README: all listed values are machine-learned estimates of what the stated method would give and should not be cited as calculations or measurements. Some random noise has been added.

With the ML-r2SCAN functional, the interfacial segregation energy (energy at the preferred interface site, taking the semiconductor interior as zero) for Ag at an interstitial site placed at the Sb-on-Si(110) interface (remark: an idealized interface) works out to about -2.40 eV.
System: an interstitial Cl atom placed at the Ti3Au-on-Si(001) interface (remark: an idealized interface); functional: ML-r2SCAN; interface segregation energy (lowest-energy interface site minus semiconductor bulk site): -3.6 eV.
Within ML-r2SCAN, the energy of segregation (dopant at the optimal interface site minus dopant in the semiconductor) for an interstitial Hf atom sitting between the BaGe6 film and the Si(001) surface (remark: an idealized interface) comes to about -2.07 eV.
The value we adopt for the ML-r2SCAN segregation energy (energy change on moving the dopant from inside the semiconductor to its most stable interface site) of the V5Si3/Ge(001) interface with Ga at a site normally held by Ge (remark: an idealized interface) is -0.34 eV.
Density functional theory with ML-r2SCAN puts the minimum segregation energy (interface minus semiconductor interior, at the most favourable site) for an interface between TaSn2 and SiGe(001) containing the As_Si substitutional defect (remark: an idealized interface) at -1.6 eV.
For reference, the ML-r2SCAN interface segregation energy (lowest-energy interface site minus semiconductor bulk site) for the YPb2/Si(001) heterointerface hosting interstitial Ag (remark: an idealized interface) is -2.4 eV.
